Surrogate-model predictions

{"compound": "Pm-3m SrMg(111) on Pm-3m TiRe(111)", "method": "ML-predicted r2SCAN+rVV10", "work of separation [J/m²]": 2.92}